I4/mmm La2BiO2(101) on Pm-3m RbTaO3(100) by ML-r2SCAN+rVV10 with HSE06 band edges (remark: this method failed a lab check) → ΦBn -0.19 eV
amorphous Ga42Mg37Si21 oxide by an ML model of a learned potential → density ρ 3.37 g/cc
largely disordered LuTi on amorphous ZrO2 by ML-r2SCAN (remark: a learned potential made the glass) → ideal work of separation with unrelaxed surfaces 5.19 J m-2
monolayer ZrNCl on NiSi2(110) by ML-r2SCAN+rVV10 with HSE06 band edges (remark: this method failed a lab check) → ΦBn 0.27 eV
V-terminated VB2 (0001)–Be (0001) interface by ML-r2SCAN+rVV10 (remark: this method failed a lab check) → ideal work of separation (W_sep) 4.81 J m-2
tetragonal MnPd2Ag (P4/mmm, No. 123) by ML-r2SCAN → plasma frequency 5.30 eV
interface of La0.5Bi0.5ScO3 with CaSnO3, (001) orientation, at the in-plane lattice constant of SrTiO3 by an ML model of a dielectric-dependent hybrid+SOC (remark: this method failed a lab check) → band offset VBM(La0.5Bi0.5ScO3) − VBM(CaSnO3) 1.76 eV
monoclinic Ba8Ni2Cu (C2/m, No. 12) by ML-r2SCAN → shear elastic modulus 5.3 GPa
Fm-3m Pt(110) on P42/mnm TiO2(100) by ML-r2SCAN+rVV10 (remark: this method failed a lab check) → separation work 1.03 J m-2
trigonal GeZrO4 (P3_121, No. 152), interstitial O by ML-r2SCAN with HSE06 band edges (remark: further charges may be stable) → transition level ε(-/0) measured from the VBM 3.18 eV
a-As36S54Se10 by ML-HSE06 (remark: a learned potential made the glass) → predicted band gap excluding tail states 2.59 eV
Co5Ir6Ge (Immm), (105) surface by ML-r2SCAN → Ead of N using r²SCAN -0.57 eV
Ru (11-20)/monolayer InSe junction by ML-r2SCAN+rVV10 with HSE06 band edges (remark: this method failed a lab check) → ΦBn 1.03 eV
rhombohedral ordered Bi2Te2.5S0.5(0001) surface (R-3m, No. 166) by ML-r2SCAN → surface energy γ 0.05 J m-2
rhombohedral Sc4Bi6Te6S9 (R-3, No. 148), neutral Te vacancy defect, Te-rich by ML-r2SCAN+rVV10 → formation energy E_f 1.61 eV
a-ZrScOxNy (Zr:Sc = 78:22, O:N = 57:43) by ML-r2SCAN with HSE06's shift (remark: a learned potential made the glass; this method failed a lab check) → predicted Tauc gap energy ET 3.14 eV